# Machine-learning estimates for possibly hypothetical materials

Q: What does ML-r²SCAN give for a-Ni-Si (32 at.% Si, balance Ni) (remark: a learned potential made the glass; the modulus is about 15% above a fully relaxed glass's)?
A: The Young's modulus is 136 GPa.

Q: What does ML-r2SCAN with HSE06 band edges give for RuO2 in contact with AlN(10-10) (remark: this method failed a lab check)?
A: The n-type SBH is 3.7 eV.

Task: estimate the ML-r2SCAN with HSE06 band edges result for the Mg_Ga defect in Zn2GaO2N (Cmc2_1, no. 36) (remark: further charges may be stable).
Answer: acceptor ionization energy (0/−) 1.1 eV

Q: What does ML-r²SCAN give for Sn3Ta in contact with HfO2, with 4.5 interfacial O atoms per nm² (remark: a learned potential made the glass)?
A: The unrelaxed work of separation is 2.2 J m-2.

Q: What does ML-r2SCAN+rVV10 with HSE06 band edges give for CdBr2(0001) [4H polytype] on top of Ge(111)?
A: The band offset VBM(CdBr2) − VBM(Ge) is -3.2 eV.

Q: What does ML-r2SCAN+rVV10 give for 1L phosphorene/Rh(111)?
A: The unrelaxed work of separation W_sep is 3.8 J m-2.

Task: estimate the ML-r2SCAN with HSE06 band edges result for Rh2P in contact with AlGaN2(000-1) (remark: this method failed a lab check).
Answer: n-type SBH 2.3 eV

Q: What does ML-r2SCAN+U give for Li2SnWSeO8 (P-1, no. 2)?
A: The electron band mass is 2.6 m_0.

Task: estimate the ML-r²SCAN result for Be6BN4 (P3m1, no. 156).
Answer: predicted bandgap energy 0.0 eV

Task: estimate the ML-r2SCAN+rVV10 result for two-layer MnPS4 (remark: this method failed a lab check).
Answer: W_sep 0.26 J m-2

Task: estimate the ML-r²SCAN result for the (1110) facet of Nb3Fe6Mo9N11 (I-4m2, no. 119).
Answer: γ_surf 2.3 J m-2

Task: estimate the ML-r2SCAN+U result for the (001) facet of ferrous tantalate (P-1, no. 2) (from the bulk band edges).
Answer: VBM depth below vacuum 5.9 eV

Q: What does ML-r²SCAN give for CaAl4Si2O11 (Cc, no. 9) (remark: without LO-TO splitting)?
A: The highest phonon wavenumber at q = 0 (without LO–TO splitting) is 1077 cm-1.

Task: estimate the ML-r2SCAN+rVV10 result for the (100) facet of Sn3TeSe2 (Pnma, no. 62).
Answer: VBM depth below vacuum 4.6 eV

Task: estimate the ML-HSE06 result for the N_O defect in disilver chromate (Fddd, no. 70) (remark: further charges may be stable).
Answer: acceptor ionization energy (0/−) 1.0 eV

Q: What does ML-HSE06 + spin-orbit coupling give for the CdTe0.125Se0.875–In0.4375Ga0.5625As0.75Sb0.25 heterointerface on a (001) GaAs substrate (remark: this method failed a lab check)?
A: The band offset VBM(CdSe0.875Te0.125) − VBM(In0.4375Ga0.5625As0.75Sb0.25) is -0.9 eV.

Q: What does ML-r2SCAN+rVV10 give for melt-quenched amorphous silicon tantalum germanium oxide (Ta/(Si+Ta+Ge) = 0.21, Ge/(Si+Ta+Ge) = 0.1) (remark: a learned potential made the glass)?
A: The gravimetric density is 3.5 g cm⁻³.

Task: estimate the ML-r2SCAN+rVV10 result for the (101) surface of La5Mg3SiAg9Sn6 (I-42d).
Answer: γ_surf 1.2 J m-2

Q: What does ML-r²SCAN give for Cu3HgAu2GaSiTe8 (P222)?
A: The mean κ_lat at 300 K with no phonon–isotope scattering (r2SCAN phonon BTE) is 0.6 W m⁻¹ K⁻¹.

Q: What does ML-r²SCAN give for K3ScIn2O6 (C2/m, no. 12)?
A: The electron band mass is 0.4 m_0.

Q: What does ML-r2SCAN+rVV10 give for melt-quenched amorphous Se-Sb-Ga-S (37 at.% Sb, 15 at.% Ga and 6 at.% S, balance Se) (remark: a learned potential made the glass)?
A: The energy of formation ΔE_f is -0.3 eV atom⁻¹.

Task: estimate the ML-r²SCAN result for the (103) facet of CaMnPF (P4/nmm, no. 129).
Answer: VBM depth below vacuum 3.6 eV

Task: estimate the ML-r2SCAN, quasi-harmonic to first order result for Y9Sc3Pb10 (Ibam, no. 72).
Answer: average linear CTE at 300 K (r2SCAN) 13 ppm/°C

Q: What does ML-r2SCAN+rVV10 give for amorphous Fe69La18Hf13 oxide (remark: a learned potential made the glass)?
A: The gravimetric density is 6.2 g cm⁻³.

Task: estimate the ML-r²SCAN result for Ag2HgIn (Pmmn, no. 59).
Answer: Drude plasma frequency calculated with r2SCAN 7.3 eV

Task: estimate the ML-r²SCAN result for Y4Mn3Ru3Au21 (I-43m, no. 217).
Answer: predicted bandgap energy 0.0 eV

Task: estimate the ML-r²SCAN result for Mo2B on CdTe(110).
Answer: areal energy density of the interface 1.8 J m-2

Q: What does ML-r2SCANh give for Bi3FeNb12O36 (P1)?
A: The optical dielectric constant is 5.3.

Task: estimate the ML-r2SCAN+rVV10 result for the (01-12) facet of Rb6BaBr8 (R-3, no. 148).
Answer: γ_surf 0.2 J m-2

Task: estimate the ML-HSE06 result for melt-quenched amorphous SiScAlON (27.6 at.% Si, 8.9 at.% Sc, 2.3 at.% Al, 39.1 at.% O and 22 at.% N) (remark: a learned potential made the glass).
Answer: predicted electronic band gap taking tail states into account 4.2 eV

Task: estimate the ML-r2SCAN+rVV10 with HSE06 band edges result for the V_Te defect in Ag2CdSnTe4 (I-42m, no. 121) (at the chemical potential limit most favorable to the defect) (remark: further charges may be stable).
Answer: formation energy with the Fermi level at midgap 1.6 eV

Task: estimate the ML-r2SCAN with hybrid band edges result for amorphous Ho0.9Ca0.1O1.45 on Si3Ge (remark: a learned potential made the glass; this method failed a lab check; 4f levels left out).
Answer: electron injection barrier 1.8 eV